Estimates, from a fitted model

Columns: ML-estimated bulk modulus [GPa]; ML-estimated characteristic Debye temperature [kelvins]; ML-estimated formation enthalpy [eV/atom]
HO4PSr: 63 428 -2.71
Ba2P: 27 159 -0.95
Cu1.95Ni0.05O (Pn-3m): 110 183 -0.60
H3Ir2NaO6: 100 360 -1.06
C4GeRh4: 210 425 0.04
Ni0.69V0.31: 200 476 -0.14
LaCoSe3: 67 239 -1.28
K2O3Rh: 43 274 -1.37